Values estimated by a neural network (not simulated directly):

With ML-HSE06 hybrid DFT, we obtain for Rb$_2$La$_2$CrBi$_4$O$_{17}$ (Pmc2$_1$) (remark: without LO-TO splitting) a maximum zone-center phonon frequency (no LO-TO splitting) of 790 cm⁻¹.
With ML-r2SCAN meta-GGA, we obtain for NaSbO$_2$F$_2$ (P2$_1$/c) (remark: without LO-TO splitting) a maximum zone-center phonon frequency (no LO-TO splitting) of 809 cm⁻¹.
With ML-r2SCAN meta-GGA, we obtain for SrSmSbS4 (Pnma) (remark: without LO-TO splitting) a maximum zone-center phonon frequency (no LO-TO splitting) of 336 cm⁻¹.
Calculations on Pa$_4$TaSb$_3$O$_{20}$ (P$\bar{3}$m1) with ML-r²SCAN+rVV10 (remark: without LO-TO splitting) yield a maximum zone-center phonon frequency (no LO-TO splitting) of 868 cm⁻¹.
With ML-r2SCAN meta-GGA, we obtain for AgIn(SeO$_4$)$_2$ (C2/m) (remark: without LO-TO splitting) a maximum zone-center phonon frequency (no LO-TO splitting) of 952 cm⁻¹.
Calculations on HgIn4As4Se (R3m) with ML-r²SCAN+rVV10 (remark: without LO-TO splitting) yield a maximum zone-center phonon frequency (no LO-TO splitting) of 230 cm⁻¹.
With ML-r2SCAN meta-GGA, we obtain for TlAsO$_3$ (P2$_1$) (remark: without LO-TO splitting) a maximum zone-center phonon frequency (no LO-TO splitting) of 900 cm⁻¹.
With ML-HSE06 hybrid DFT, we obtain for Na2Ge2O5 (Ccc2) (remark: without LO-TO splitting) a maximum zone-center phonon frequency (no LO-TO splitting) of 928 cm⁻¹.